Estimates from a network trained on simulations for known or invented materials.

Ni/O-terminated diamond(111) Schottky contact / ML-r²SCAN with HSE06 band edges (remark: this method failed a lab check) / Ec − EF at the interface: 3.95 eV